crystal; functional; remark; W_sep [J/m²]
Mo(110) on top of MgSiN2(100); ML-r²SCAN+rVV10; this method failed a lab check; 2.71
In(101) on top of NaF(110); ML-r²SCAN+rVV10; this method failed a lab check; 0.42
K(110) on top of LaInO3(100); ML-r²SCAN+rVV10; this method failed a lab check; 0.83
CuAu(101) on top of RuO2(101); ML-r²SCAN+rVV10; this method failed a lab check; 1.55
AgMg(110) on top of LaInO3(001); ML-r²SCAN+rVV10; this method failed a lab check; 1.64
Cu(001) on top of Mo-terminated MoC(0001); ML-r²SCAN+rVV10; this method failed a lab check; 4.02
Ag(111) on top of Sc-terminated ScB2(11−21); ML-r²SCAN+rVV10; this method failed a lab check; 1.88
Ag(001) on top of LiNbO3(11−20); ML-r²SCAN+rVV10; this method failed a lab check; 0.65
Ru(0001) on top of TiO2-terminated SrTiO3(001); ML-r²SCAN+rVV10; this method failed a lab check; 1.83
Ca(001) on top of KBr(110); ML-r²SCAN+rVV10; this method failed a lab check; 0.31
Sb(0001) on WSi2(110) (molybdenum disilicide structure); ML-r²SCAN+rVV10; this method failed a lab check; 1.22
Zn(0001) on top of Al-terminated AlB2(10−14); ML-r²SCAN+rVV10; this method failed a lab check; 1.46
Pd(111) on Ta-ended Ta2B(001) (CuAl2 structure); ML-r²SCAN+rVV10; this method failed a lab check; 5.52
Co(0001) on top of Sr-terminated SrVO3(001); ML-r²SCAN+rVV10; this method failed a lab check; 1.22
Co(0001) on top of BaF2(110); ML-r²SCAN+rVV10; this method failed a lab check; 0.45
Os(0001) on top of Ta2B(101); ML-r²SCAN+rVV10; this method failed a lab check; 5.39